Values estimated by a neural network for real and hypothetical materials.

1. film of fcc Au (111) on wolframite InNbO$_{4}$ (110): ML-r2SCAN+rVV10 with HSE06 band edges (remark: this method failed a lab check) electron barrier 2.00 eV
2. HfMn$_{6}$Si$_{6}$ (P6/mmm): ML-r2SCAN meta-GGA formation energy -0.41 eV/atom
3. amorphous Mg0.6La0.4O1.2 on Si: ML-r2SCAN with hybrid band edges (remark: a learned potential made the glass; this method failed a lab check) electron barrier 1.75 eV
4. MoFe3Al6Si2 (C222), (021) surface: an ML model of the study of adsorption in HSE06 (starting from r2SCAN's structures) adsorption energy of O by HSE06 -1.47 eV
5. AlN (10$\bar{1}$0) with a ScNi$_{2}$ overlayer: ML-r2SCAN with HSE06 band edges (remark: this method failed a lab check) electron barrier 2.82 eV
6. scandium (P6$_{3}$/mmc), dilute limit of Ti doping: ML-r2SCAN meta-GGA heat of solution from its element 0.48 eV
7. Ru3Ge2 (P4132): ML-r2SCAN meta-GGA estimated band gap 0.00 eV
8. B$_{9}$GeLa$_{2}$Mg (Pmn2$_{1}$): ML-r2SCAN meta-GGA shear modulus 120 GPa